# Machine-learning estimates

compound  symmetry  system  method  surface energy γ [J/m^2]
Sr$_2$CdO$_3$  Fddd, #70  (010) surface plane  ML-DFT (r2SCAN)  0.65